According to ML-r2SCAN, neutral V_In in cubic InTh3 in Pm-3m (In-rich) has a formation energy of 2.9 eV.

At the ML-PBEsol level, a (11-22)-oriented hexagonal Au3CuLa3AgSi4 surface in P63/mmc shows a surface energy per unit area of 1.2 J m-2.

At the ML-r2SCAN level, a (03-1)-oriented triclinic OsTi3Hf12Ra16O48 surface in P1 shows a surface energy per unit area of 1.2 J m-2.

At the ML-r2SCAN+rVV10 with HSE06 band edges level, ZnAl2O4(001) (spinel type) with a Be(0001) overlayer shows a φ_Bn of 2.6 eV.

At the ML-HSE06 level, O_F in trigonal Cd2HgCs3F9 in P-3m1 (remark: further charges may be stable) shows an acceptor ionization energy (0/-1) of 2.4 eV.

At the ML-r2SCAN level, tetragonal Pt8Ru3Ir3In2Y4 in P-4m2 shows a predicted bandgap of 0.0 eV.

According to ML-HSE06, Pd on Pb's site in PbSe in Fm-3m (remark: further charges may be stable) has a (+1/0) level relative to the valence band maximum of 0.0 eV.

According to ML-RPBE, a (001)-oriented monoclinic Ta12Hf5N20 surface in C2/m has a hydrogen adsorption energy calculated with the RPBE functional of -0.4 eV.

At the ML-r2SCAN level, tetragonal potassium uranate in I4/mmm (evaluated at temperature T = 300 K) shows an isotopically pure lattice thermal conductivity of 3 W m⁻¹ K⁻¹.

At the ML-r2SCAN with HSE06 band edges level, Nb3Sn/GaSb(001) (remark: this method failed a lab check) shows a φ_Bn of 0.5 eV.

At the ML-r2SCAN+rVV10 with HSE06 band edges level, the hexagonal Mg(0001)/orthorhombic InGaN2(110) [wurtzite (10-10)] interface (remark: this method failed a lab check) shows a φ_Bn of -0.2 eV.

At the ML model of a dielectric-dependent hybrid + SOC level, the junction between β-Al0.5In0.25Ga1.25O3 and β-(Al0.625Ga0.375)2O3, strained to β-Al1.25Ga0.75O3 (010) (remark: this method failed a lab check) shows a valence band offset (first layer relative to the second layer) of 0.2 eV.

At the ML-r2SCAN+rVV10 level, the (110) surface of Cs2CaPaSe4 in P2/m shows an ionization potential of 2.7 eV.

At the ML-r2SCAN level, monoclinic Bi2Ni3O2 in C2/m shows a shear modulus μ of 19 GPa.

According to an ML model of the study of adsorption in HSE06 (starting from r2SCAN+rVV10's structures), a (114)-oriented tetragonal Au2Gd surface in I4/mmm has an E_ad of S using HSE06 of -1.8 eV.

According to ML-r2SCAN, a dilute As solute in Ag in P63/mmc has a ΔH_sol (elemental solute reference) of 0.3 eV.

According to ML-r2SCAN, YS/GaN(10-10) has an interface energy per unit area of 0.4 J m-2.

At the ML-r2SCAN level, a (110)-oriented triclinic CrCa2N3 surface in P-1 (from the bulk band edges) shows an ionization potential of 1.9 eV.

At the ML-r2SCAN level, orthorhombic SnNi3La3 in Cmcm shows an incompressibility of 69 GPa.

According to ML-HSE06, Sc_Sr in orthorhombic strontium hafnium sulfide in Pnma (remark: further charges may be stable) has a (+1/0) level relative to the valence band maximum of 2.3 eV.

According to ML-r2SCAN+rVV10, monoclinic MoO2(010) on cubic ZnTe(100), coincidence cell 2 (remark: this method failed a lab check) has an interfacial work of separation of 0.6 J m-2.

At the ML-r2SCAN+rVV10 with HSE06 band edges level, the cubic TiRu(100)/rhombohedral GeSb2Te4(0001) interface (remark: this method failed a lab check) shows a φ_Bn of 0.0 eV.

According to ML-r2SCAN+rVV10 on a learned potential's paths, S vacancy (V_S) diffusion in rhombohedral STe in R3m (ion charge: 2, path: the easiest) has an activation barrier for hopping of 0.7 eV.

At the ML-HSE06 level, triclinic Zr7GeO16 in P1 shows a predicted bandgap of 5.5 eV.

At the ML-PBEsol level, neutral V_Rh in trigonal Rh2Zr2Sc in P-31c (Rh-rich) shows a formation energy of 2.8 eV.

According to ML-r2SCAN, trigonal Nb21Y6As2P3S7 in P-31m has an incompressibility of 149 GPa.

According to ML-r2SCAN+rVV10, cubic ThO2(111) on monoclinic Cu2SiS3(010) (remark: this method failed a lab check) has an interfacial work of separation of 1.3 J m-2.

At the ML-r2SCAN level, amorphous Ti72B24Ni4 (remark: a learned potential made the glass; the modulus is about 15% above a fully relaxed glass's) shows a Young's modulus of elasticity of 136 GPa.

According to ML-r2SCAN+rVV10 with HSE06 band edges, tetragonal AlInAs2(100) [zincblende (110)] deposited on rhombohedral Cs2O(10-14) has a valence band offset (film relative to the substrate) of -0.1 eV.

At the ML-r2SCAN level, a (12-1)-oriented monoclinic GaMg2SrBaLiN4 surface in P21/m shows an ionization potential of 2.8 eV.

According to ML-r2SCAN+rVV10 with HSE06 band edges, P-6m2 MoC(10-11) on I-42d AgGaSe2(110) (remark: this method failed a lab check) has a φ_Bn of 0.2 eV.

According to ML-r2SCAN+rVV10 with HSE06 band edges, tetragonal Cu2S(100) deposited on tetragonal InGaP2(100) [zincblende (110)] has a valence band offset (film relative to the substrate) of -0.1 eV.